Values estimated by a neural network for known or invented materials (not first-principles results).

When tetragonal Zr6Nb4Zn6Sn9Rh5 (space group P4/mmm) is calculated with ML-r²SCAN, the predicted band gap is 0.00 eV.
When Ag3LiZr2Se6 (space group C2/m) is calculated with ML-r²SCAN, the predicted band gap is 0.97 eV.
We ran ML-r²SCAN on monoclinic GaGeS (space group P21/c) and found that its predicted band gap is 1.03 eV.
We ran ML-r²SCAN on triclinic vanadium(III) sulfide (space group P-1) and found that its predicted band gap is 0.05 eV.
When trigonal RuTe (space group P-3m1) is calculated with ML-r2SCAN+D4, the predicted band gap is 0.00 eV.
We ran ML-r2SCAN+U on monoclinic Y2BePdO6 (space group P21/c) and found that its predicted band gap is 1.98 eV.
When rhombohedral ScCoAl2 (space group R-3m) is calculated with ML-r²SCAN, the predicted band gap is 0.00 eV.
We ran ML-r²SCAN on hexagonal Ti4InAsO2 (space group P-6m2) and found that its predicted band gap is 0.00 eV.